Machine-learning estimates, not calculations

Task: estimate the estimated HSE result for B on Si's site next to Ca on Si's site in β-Si3N4 in P63/m.
Answer: E_bind ((B_Si–Ca_Si)^0 from B_Si^0 + Ca_Si^0, energy cost of separating the pair) 1.5 eV

Q: What does estimated HSE give for substitutional Ag on the W site paired with a K interstitial defect in 2H-WSe2 in P63/mmc?
A: The E_bind ((Ag_W–K_i)^-1 from Ag_W^-2 + K_i^+1, energy cost of separating the pair) is 0.94 eV.

Q: What does ML-HSE give for substitutional P on the Hf site paired with substitutional Ta on the Hf site in monoclinic HfO2 in P21/c?
A: The E_bind (Fermi energy at mid-gap, energy cost of separating the pair) is 0.19 eV.

Q: What does ML-HSE give for substitutional Ag on the Ti site paired with a Ti self-interstitial in rutile TiO2 in P42/mnm?
A: The E_bind ((Ag_Ti–Ti_i)^+1 from Ag_Ti^-3 + Ti_i^+4, energy cost of separating the pair) is 1.42 eV.

Q: What does ML-HSE give for substitutional Mg on the Si site paired with a C interstitial defect in α-quartz SiO2 in P3221?
A: The E_bind ((Mg_Si–C_i)^-2 from Mg_Si^-2 + C_i^0, energy cost of separating the pair) is 0.6 eV.

Task: estimate the ML-predicted HSE result for a Be interstitial defect paired with a Cu interstitial defect in cubic In2O3.
Answer: E_bind ((Be_i–Cu_i)^+3 from Be_i^+2 + Cu_i^+1, energy cost of separating the pair) -0.45 eV

Q: What does estimated HSE give for S on Si's site next to interstitial O in 4H-SiC in P63mc?
A: The E_bind (neutral defects, energy cost of separating the pair) is 2.47 eV.

Task: estimate the ML-estimated HSE result for substitutional As on the N site paired with substitutional Te on the N site in wurtzite GaN in P63mc.
Answer: E_bind ((As_N–Te_N)^+3 from As_N^+1 + Te_N^+2, energy cost of separating the pair) 0.55 eV

Task: estimate the surrogate HSE result for substitutional In on the Zn site paired with substitutional P on the O site in zincite (ZnO).
Answer: E_bind ((In_Zn–P_O)^+2 from In_Zn^+1 + P_O^+1, energy cost of separating the pair) -0.43 eV

Task: estimate the ML-predicted HSE result for a substitutional O atom paired with a substitutional Sb atom in diamond cubic Si.
Answer: E_bind ((O_Si–Sb_Si)^+1 from O_Si^0 + Sb_Si^+1, energy cost of separating the pair) 1.21 eV

Q: What does ML-HSE give for substitutional Zn on the Ga site paired with a Mn interstitial defect in monoclinic Ga2O3?
A: The E_bind ((Zn_Ga–Mn_i)^-1 from Zn_Ga^-1 + Mn_i^0, energy cost of separating the pair) is 0.27 eV.

Task: estimate the ML-estimated HSE result for substitutional Ga on the Y site paired with an Y monovacancy in cubic Y2O3.
Answer: E_bind ((Ga_Y–V_Y)^-3 from Ga_Y^0 + V_Y^-3, energy cost of separating the pair) 0.42 eV

Task: estimate the ML-HSE result for a N interstitial defect paired with a Ni interstitial defect in cubic Sc2O3.
Answer: E_bind ((N_i–Ni_i)^+5 from N_i^+2 + Ni_i^+3, energy cost of separating the pair) -1.21 eV

Task: estimate the ML-HSE result for substitutional Li on the Si site paired with substitutional N on the O site in zircon-type ZrSiO4.
Answer: E_bind ((Li_Si–N_O)^+1 from Li_Si^0 + N_O^+1, energy cost of separating the pair) 4.43 eV

Task: estimate the ML-HSE result for substitutional As on the Mo site paired with substitutional Ga on the Mo site in 2H-MoS2 in P63/mmc.
Answer: E_bind (neutral defects, energy cost of separating the pair) 0.61 eV

Q: What does estimated HSE give for Nb on Sn's site next to Si on Sn's site in rutile SnO2 in P42/mnm?
A: The E_bind ((Nb_Sn–Si_Sn)^+2 from Nb_Sn^+1 + Si_Sn^+1, energy cost of separating the pair) is -0.03 eV.